Mg-terminated KMgF3(001)/Au(111) interface; ML-r2SCAN+rVV10 with HSE06 band edges; electron barrier 5.48 eV
LiTaO3(10−10)/Pd(111) interface; ML-r2SCAN+rVV10 with HSE06 band edges; electron barrier 2.14 eV
SrMoO4(112)/Ir(001) interface; ML-r2SCAN+rVV10 with HSE06 band edges; electron barrier 1.53 eV
Au(001) on ScN(001) (rock salt structure); ML-r2SCAN+rVV10 with HSE06 band edges; electron barrier 0.15 eV
BeO(10−10)/Al(001) interface; ML-r2SCAN+rVV10 with HSE06 band edges; electron barrier 4.64 eV
Bi(0001) on NaTaO3(010) (orthorhombic perovskite structure); ML-r2SCAN+rVV10 with HSE06 band edges; electron barrier 1.12 eV
MgF2(100)/Rh(001) interface; ML-r2SCAN+rVV10 with HSE06 band edges; electron barrier 3.22 eV
MgF2(110)/Cu(111) interface; ML-r2SCAN+rVV10 with HSE06 band edges; electron barrier 3.00 eV
MgO(110)/Zn(0001) interface; ML-r2SCAN+rVV10 with HSE06 band edges; electron barrier 2.81 eV
Zn(0001) on ZnTiO3(10−14) (ilmenite structure); ML-r2SCAN+rVV10 with HSE06 band edges; electron barrier 0.90 eV
BaO(001)/Cd(0001) interface; ML-r2SCAN+rVV10 with HSE06 band edges; electron barrier 1.43 eV
GaN(10−10)/Au(111) interface; ML-r2SCAN+rVV10 with HSE06 band edges; electron barrier 1.59 eV
YF3(001)/AgMg(110) interface; ML-r2SCAN+rVV10 with HSE06 band edges; electron barrier 3.01 eV
LaInO3(100)/NiAl(110) interface; ML-r2SCAN+rVV10 with HSE06 band edges; electron barrier 1.23 eV
Tl(0001) on CaF2(111) (fluorite structure); ML-r2SCAN+rVV10 with HSE06 band edges; electron barrier 3.21 eV
HfSiO4(100)/Sb(0001) interface; ML-r2SCAN+rVV10 with HSE06 band edges; electron barrier 2.67 eV